Surrogate-model predictions for possibly hypothetical materials (not first-principles results):

* amorphous 42.1Al<sub>2</sub>O<sub>3</sub>·43.6MgO·8.3La<sub>2</sub>O<sub>3</sub>·6SiO<sub>2</sub>: ML-DFT (r2SCAN) (remark: a learned potential made the glass) formation energy -3.13 eV/atom
* amorphous Ge0.15Sb0.17Se0.68: ML-r2SCAN+D3 (remark: a learned potential made the glass) formation energy -0.16 eV/atom
* amorphous Sr0.51Ta0.26Si0.23O1.62: ML-DFT (r2SCAN) (remark: a learned potential made the glass) formation energy -3.18 eV/atom
* amorphous Si0.82Sc0.11Mg0.07O1.88: ML-DFT (r2SCAN) (remark: a learned potential made the glass) formation energy -2.98 eV/atom
* amorphous Si0.7Y0.23Ti0.07O1.89: ML-DFT (r2SCAN) (remark: a learned potential made the glass) formation energy -3.12 eV/atom
* amorphous Si86La14 oxynitride with 40% N: ML-DFT (r2SCAN) (remark: a learned potential made the glass) formation energy -2.21 eV/atom
* amorphous Ba0.52Ge0.44La0.04O1.46: ML-DFT (r2SCAN) (remark: a learned potential made the glass) formation energy -2.68 eV/atom
* amorphous germanium lanthanum titanium oxynitride (La/(Ge+La+Ti) = 0.39, Ti/(Ge+La+Ti) = 0.21, N/(N+O) = 0.34): ML-DFT (r2SCAN) (remark: a learned potential made the glass) formation energy -2.31 eV/atom
* amorphous silicon lanthanum oxynitride (La/(Si+La) = 0.45, N/(N+O) = 0.18): ML-DFT (r2SCAN) (remark: a learned potential made the glass) formation energy -2.97 eV/atom
* amorphous Ga10Ge7Te83: ML-r2SCAN+D3 (remark: a learned potential made the glass) formation energy 0.00 eV/atom
* amorphous Ge0.07Sb0.36Te0.57: ML-r2SCAN+D3 (remark: a learned potential made the glass) formation energy 0.01 eV/atom
* amorphous Si0.72Mg0.28O1.72: ML-DFT (r2SCAN) (remark: a learned potential made the glass) formation energy -2.91 eV/atom
* amorphous Ge0.26Sb0.13S0.61: ML-r2SCAN+D3 (remark: a learned potential made the glass) formation energy -0.25 eV/atom
* amorphous Si69Ti18Mg13 oxide: ML-DFT (r2SCAN) (remark: a learned potential made the glass) formation energy -2.95 eV/atom
* amorphous Si0.79Ta0.14Y0.07O2.04: ML-DFT (r2SCAN) (remark: a learned potential made the glass) formation energy -2.98 eV/atom
* amorphous As0.69Se0.07S0.24: ML-r2SCAN+D3 (remark: a learned potential made the glass) formation energy 0.04 eV/atom
* amorphous Y0.31Ta0.28Si0.21Al0.2O1.89: ML-DFT (r2SCAN) (remark: a learned potential made the glass) formation energy -3.25 eV/atom
* amorphous Si64Mg23Y13 oxide: ML-DFT (r2SCAN) (remark: a learned potential made the glass) formation energy -3.03 eV/atom
* amorphous Y49Si38Al13 oxide: ML-DFT (r2SCAN) (remark: a learned potential made the glass) formation energy -3.40 eV/atom
* amorphous Ta39Al36Si25 oxide: ML-DFT (r2SCAN) (remark: a learned potential made the glass) formation energy -2.99 eV/atom
* amorphous Ge0.59As0.12S0.29: ML-r2SCAN+D3 (remark: a learned potential made the glass) formation energy -0.05 eV/atom
* amorphous silicon aluminum yttrium oxynitride (Al/(Si+Al+Y) = 0.29, Y/(Si+Al+Y) = 0.06, N/(N+O) = 0.12): ML-DFT (r2SCAN) (remark: a learned potential made the glass) formation energy -2.75 eV/atom
* amorphous Si0.25As0.07Te0.07Se0.61: ML-r2SCAN+D3 (remark: a learned potential made the glass) formation energy -0.28 eV/atom
* amorphous aluminum silicon oxynitride (Si/(Al+Si) = 0.43, N/(N+O) = 0.29): ML-DFT (r2SCAN) (remark: a learned potential made the glass) formation energy -2.42 eV/atom
* amorphous Si0.24As0.12Te0.55Se0.09: ML-r2SCAN+D3 (remark: a learned potential made the glass) formation energy 0.00 eV/atom
* amorphous Sb32Si19S49: ML-r2SCAN+D3 (remark: a learned potential made the glass) formation energy -0.38 eV/atom
* amorphous Sb83Y17 oxynitride with 7% N: ML-DFT (r2SCAN) (remark: a learned potential made the glass) formation energy -1.87 eV/atom
* amorphous Si48Y37Ti15 oxynitride with 11% N: ML-DFT (r2SCAN) (remark: a learned potential made the glass) formation energy -3.07 eV/atom
* amorphous Y45Al28As17Ti10 oxide: ML-DFT (r2SCAN) (remark: a learned potential made the glass) formation energy -3.24 eV/atom
* amorphous Si0.81Al0.17Ta0.02O1.93: ML-DFT (r2SCAN) (remark: a learned potential made the glass) formation energy -2.93 eV/atom
* amorphous Ge0.3Se0.47S0.23: ML-r2SCAN+D3 (remark: a learned potential made the glass) formation energy -0.18 eV/atom
* amorphous Ga0.04Ge0.05Se0.71S0.2: ML-r2SCAN+D3 (remark: a learned potential made the glass) formation energy 0.00 eV/atom